Zr₅TiC₆ [C2/m, no. 12]
functional: ML-r2SCAN meta-GGA
interband ε2 (3 eV): 11.2

La₆Mg₃Ga₄Co₁₁ [C2/m, no. 12]
functional: ML-r2SCAN meta-GGA
sunlight absorbed by an opaque piece: 42.5 %